Approximate values: calculated results with some random noise added.

In the case of the S-Ge pair (S_O–Ge_Ga) in beta-Ga₂O₃, the transition level ε(+1/+3) measured from the VBM from approximate r²SCAN is 0.75 eV.
The approximate HSE acceptor ionization energy (-1/0) for the vacancy-In pair (V_Zn–In_Zn) in sphalerite ZnSe is about -0.04 eV.
What does approximate r²SCAN give for the transition level ε(0/+1) measured from the VBM of N on O's site next to Sr on Hf's site in HfZrO4 (Pc, an ordered alloy)? about 1.41 eV.
With exchange and correlation described by approximate PBE0, the transition level ε(-3/-1) measured from the VBM for the Sr-N pair (Sr_Hf–N_O) in HfZrO₄ (Pc, #7, ordered arrangement of the alloy atoms) is 2.84 eV.
The transition level ε(-2/0) measured from the VBM for the Si-C pair (Si_N–C_N) in β-Si₃N₄, according to approximate HSE, is 4.38 eV.
Note on Sn on Hf's site next to Sn on Hf's site in monoclinic HfO2 (P21/c): transition level ε(-2/0) measured from the VBM with approximate HSE is about 4.20 eV.
Within approximate HSE, the transition level ε(0/+1) measured from the VBM for the vacancy-N pair (V_O–N_O) in α-Al₂O₃ comes to about 4.1 eV.
The predicted transition level ε(-2/-1) measured from the VBM for F on O's site next to Lu on Hf's site in monoclinic HfO2 (P21/c) (remark: at or just beyond a band edge in HSE06), using approximate HSE, is about 5.7 eV.
